Estimates, from a fitted model

Columns: ML-estimated fundamental band gap [eV]; ML-estimated coefficient of linear thermal expansion [10⁻⁶/K]
TaAg₃S₄ = 2.6 14.0
TlNbSe₂O₇ = 3.6 17.0
RbGd2Ag0.6Cs2.4Te5 = 2.1 23.6
Cr₀.₅₅InFe₀.₄₅O₃ = 1.9 8.8
Ba0.9SrHg0.1SO = 3.3 13.9
Cu₃KSn₂O₆ = 2.1 8.8
Sr₀.₆Ba₀.₄ZrSe₃ = 1.2 13.9
Ba₂Sb₄SiSe₁₀ = 1.4 16.6
Cu₂Ni₀.₉₆SnPd₀.₀₄Se₄ = 1.0 9.7
KO₂Tl = 2.5 16.1
Mg₁.₀₇Sc₁.₉₀₁₂In₀.₀₃₈₈O₄ = 5.9 7.3
RbTbCdTe₃ = 1.8 21.5
Li₀.₃₆Ag₀.₆₄GaSe₂ = 2.1 8.0
STl₂Te₂O₈ (P-1) = 3.8 21.7
CsSrPSe₄ = 2.8 23.9
SnNCl = 2.5 13.8
Ca₀.₉₅Co₀.₀₅TlPO₄ = 3.8 14.8
GaGeAsSe = 1.2 9.8
Na₃DyV₂O₈ = 3.5 14.7
AsSe3 = 1.8 26.1
AgSn₂Ge₂IrS₁₀ = 1.7 9.6
Lu₂Se₄SO₁₄ = 5.2 18.0
Mg₀.₇₅Te₀.₃₅Sn₀.₂₅Se₀.₆₅ = 1.6 15.2
Li0.21InAg0.79Se2 = 1.4 9.3
Na₂W₂S₅ = 1.1 16.6
Ba₂.₆Sr₀.₄GaAs₃ = 0.8 14.7
YTlSe₂ = 1.5 15.7
Ca₅Te₄Br₂O₁₂ = 4.0 17.1
SrLi2SiSe4 = 3.3 18.3
Lu₀.₂₅Gd₀.₇₅NbO₄ = 4.8 8.9
NiMn₀.₀₁Nb₁.₉₉O₆ = 2.8 8.1
Cs3Cd2InAg16Se13 = 1.1 22.4